amorphous Co51Fe35Sc14 / ML-r²SCAN (remark: a learned potential made the glass) / density 7.25 g/cm³
amorphous Hf32Ba2O66 / ML-r2SCAN+rVV10 (remark: a learned potential made the glass) / density 9.17 g/cm³
nickel-zirconium-tantalum glass (72 at.% Ni, 16 at.% Zr and 12 at.% Ta) / ML-r²SCAN (remark: a learned potential made the glass) / density 9.95 g/cm³
amorphous Si25As32Ge12Se31 / ML-r2SCAN+rVV10 (remark: a learned potential made the glass) / density 4.00 g/cm³
amorphous Si19.5Y15.5B1.1O63.9 / ML-r2SCAN+rVV10 (remark: a learned potential made the glass) / density 3.69 g/cm³
amorphous hafnium-silicon-arsenic-tellurium (29 at.% Hf, 36 at.% Si, 7 at.% As and 28 at.% Te) / ML-r2SCAN+rVV10 (remark: a learned potential made the glass) / density 7.33 g/cm³
amorphous Ga34.4Sn2.8Zn2.8O60 / ML-r2SCAN+rVV10 (remark: a learned potential made the glass) / density 5.41 g/cm³
cobalt-hafnium-boron glass (81 at.% Co, 13 at.% Hf and 6 at.% B) / ML-r²SCAN (remark: a learned potential made the glass) / density 10.07 g/cm³
amorphous Zr28P4.6O67.4 / ML-r2SCAN+rVV10 (remark: a learned potential made the glass) / density 5.03 g/cm³
iron-cobalt-nickel-zirconium glass (33 at.% Fe, 30 at.% Co, 27 at.% Ni and 10 at.% Zr) / ML-r²SCAN (remark: a learned potential made the glass) / density 8.22 g/cm³
amorphous germanium-silicon-selenium (28 at.% Ge, 26 at.% Si and 46 at.% Se) / ML-r2SCAN+rVV10 (remark: a learned potential made the glass) / density 3.97 g/cm³
amorphous gallium-tellurium-selenium (9 at.% Ga, 78 at.% Te and 13 at.% Se) / ML-r2SCAN+rVV10 (remark: a learned potential made the glass) / density 5.51 g/cm³
amorphous Te11.6Si11.2P6B4.3O66.9 / ML-r2SCAN+rVV10 (remark: a learned potential made the glass) / density 3.69 g/cm³
iron-zirconium-boron glass (73 at.% Fe, 5 at.% Zr and 22 at.% B) / ML-r²SCAN (remark: a learned potential made the glass) / density 7.26 g/cm³
nickel-boron-phosphorus glass (69 at.% Ni, 14 at.% B and 17 at.% P) / ML-r²SCAN (remark: a learned potential made the glass) / density 7.72 g/cm³
amorphous hafnium-germanium-selenium-sulfur (3 at.% Hf, 2 at.% Ge, 83 at.% Se and 12 at.% S) / ML-r2SCAN+rVV10 (remark: a learned potential made the glass) / density 4.06 g/cm³